Machine-learning estimates, not calculations

Within ML-r²SCAN+rVV10, cubic YSe (100) grown on cubic GaAs (110) (remark: this method failed a lab check: work of separation) is found to have a work of interfacial separation of 1.08 J m⁻².
cubic Laves phase NdPt2 (110) grown on A15 Nb3Te (110) was studied in ML-r²SCAN+rVV10, where its work of interfacial separation equals 4.33 J m⁻².